ML estimates for real and hypothetical materials.

compound  symmetry  case  functional  remark  result
diphosphorus pentoxide (P2O5)  Pmmn, no. 59  -  ML-r²SCAN+U  without LO-TO splitting  top zone-centre optical mode 1377 1/cm
Sc8PdS8  Fm-3m  Sc and Pd on each other's sites, charge: 0  ML-DFT-r2SCAN  -  formation energy of a pair of neighbouring anti-site defects 5.23 eV
LiBeN  P2_1/c, no. 14  substitutional aluminum impurity at the beryllium site (AlBe)  ML-DFT-HSE06  further charges may be stable  (1+/0) level relative to the valence band maximum 2.97 eV
Rb2SiNi4Sb2P  P6_3/mmc, no. 194  -  ML-r²SCAN, quasi-harmonic to first order  -  average linear CTE at 300 K (r2SCAN) 16.7 ×10⁻⁶ K⁻¹
FeB-type titanium monoboride (210)/cubic boron arsenide (110), lattice match 2  -  -  ML-r²SCAN+rVV10 with HSE06 band edges  this method failed a lab check  n-SBH 1.19 eV
Zr4AlN2  Cmcm, no. 63  (1 0 0) slab  ML-DFT-r2SCAN  -  vacuum work function 3.22 eV
InFeO3  Pcca, no. 54  (0 0 1) slab  ML-r²SCAN+rVV10  -  VBM depth below vacuum 6.15 eV
GaRe3Sn4Pd5  R3m, no. 160  -  ML-r²SCAN, quasi-harmonic to first order  -  average linear CTE at 300 K (r2SCAN) 8.8 ×10⁻⁶ K⁻¹
Pt7Se4  P2_12_12, no. 18  (1 1 0) slab  ML-RPBE  -  DFT-RPBE CH3 adsorption energy 0.77 eV
D0a Cu3Al(100)/trigonal germanium dioxide (10-11)  -  -  ML-r²SCAN+rVV10 with HSE06 band edges  this method failed a lab check  n-SBH 0.86 eV
Al3Ru2MoB9  P6_3mc, no. 186  -  ML-DFT-HSE06  -  predicted VBM–CBM gap 0.00 eV
GaV3O8  Cm  (010) surface, from the bulk band edges  ML-r²SCAN+U  -  VBM depth below vacuum 5.74 eV
Ba3Cu8Sb2Te11  P-6m2, no. 187  -  ML-DFT-r2SCAN  -  modulus of elasticity in shear 19.6 GPa
Ag(001) on MoO3(100) (molybdite structure)  -  -  ML-r²SCAN+rVV10  this method failed a lab check  interface separation energy 0.79 J m⁻²
TcIrSi3  Pbcn  -  ML-DFT-HSE06  -  predicted VBM–CBM gap 1.27 eV
Li3Co4Ga5  P4/mmm  -  ML-DFT-r2SCAN  -  modulus of elasticity in shear 47.3 GPa
Sc2GeO5  P-1, no. 2  (1 1 1) slab  ML-DFT-r2SCAN  -  surface energy 1.15 J m⁻²
LaCo2Zn3  Pmma  -  ML-DFT-r2SCAN  -  electron-phonon resistivity at 300 K 69 μΩ-cm
2L-CrAgP2Te6  -  -  ML-r²SCAN+rVV10  this method failed a lab check  separation energy per unit area 0.292 J m⁻²
rhombohedral bismuth(0001)/hexagonal niobium diselenide (0001) interface, lattice match 2  -  -  ML-r²SCAN+rVV10  this method failed a lab check  work of separation per unit area 0.49 J m⁻²
DyHf6Sn6  P6/mmm, no. 191  -  ML-DFT-r2SCAN  -  modulus of elasticity in shear 69 GPa
MgH6Br2  C2/m, no. 12  -  ML-r²SCAN+rVV10  -  predicted VBM–CBM gap 5.57 eV
cubic LaPd3(110)/cubic barium selenide (100)  -  -  ML-r²SCAN+rVV10 with HSE06 band edges  this method failed a lab check  n-SBH 0.73 eV
Ba6Mg6ZrS14  I4/mcm  -  ML-r²SCAN+rVV10  -  effective mass of holes 1.50 m₀